Approximate values from a learned model for possibly hypothetical materials:

We ran ML-DFT-r2SCAN on orthorhombic strontium lanthanum niobium nitride (Sr$_2$LaNbN$_4$) [Pmn2$_1$, No. 31] and found that its conduction-band effective mass is 0.89 m_0.
We ran ML-DFT-r2SCAN on monoclinic RhScSmLaO$_6$ [Cc, No. 9] and found that its conduction-band effective mass is 1.91 m_0.
We ran ML-DFT-r2SCAN on tetragonal ZnLaPSe [P4/nmm, No. 129] and found that its conduction-band effective mass is 0.257 m_0.
We ran ML-r2SCAN+rVV10 on monoclinic KSeSiN [P2$_1$/c, No. 14] and found that its conduction-band effective mass is 0.39 m_0.
When triclinic NiCs$_6$Ge$_2$Se$_8$ [P$\bar{1}$, No. 2] is calculated with ML-r2SCAN+rVV10, the conduction-band effective mass is 7.2 m_0.
When tetragonal C$_8$H$_2$Br$_4$S$_2$ [P$\bar{4}$2$_1$m, No. 113] is calculated with ML-r2SCAN+rVV10, the conduction-band effective mass is 3.0 m_0.
We ran ML-r2SCAN+U on monoclinic magnesium tungsten oxide (MgW$_2$O$_6$) [C2/m, No. 12] and found that its conduction-band effective mass is 3.6 m_0.
When cubic lutetium cobalt telluride (LuCoTe) [F$\bar{4}$3m, No. 216] is calculated with ML-DFT-r2SCAN, the conduction-band effective mass is 1.23 m_0.
We ran ML-r2SCAN+rVV10 on LuHBr2 [P63/mmc] and found that its conduction-band effective mass is 1.15 m_0.
We ran ML-r2SCAN+rVV10 on triclinic Ag$_{16}$TlAl$_7$B$_8$Se$_{32}$ [P$\bar{1}$, No. 2] and found that its conduction-band effective mass is 0.31 m_0.
We ran ML-r2SCAN+rVV10 on rhombohedral C$_9$H$_6$AlO$_3$ [R3m, No. 160] and found that its conduction-band effective mass is 4.4 m_0.
We ran ML-DFT-r2SCAN on Li2MgF4 [I4/mmm] and found that its conduction-band effective mass is 0.64 m_0.
We ran ML-HSE06 with spin-orbit coupling where it matters, over all directions on tetragonal Cd$_2$AgAsCl$_2$ [I$\bar{4}$m2, No. 119] and found that its conduction-band effective mass is 0.185 m_0.
When triclinic Y$_3$As$_{16}$O$_{32}$ [P1, No. 1] is calculated with ML-r2SCAN+U, the conduction-band effective mass is 20.5 m_0.
We ran ML-r2SCAN+U on monoclinic cobalt yttrium tungsten oxide (CoYW$_2$O$_8$) [Pm, No. 6] and found that its conduction-band effective mass is 4.5 m_0.
We ran ML-r2SCAN+rVV10 on triclinic NiBi$_2$SiS$_6$ [P$\bar{1}$, No. 2] and found that its conduction-band effective mass is 1.79 m_0.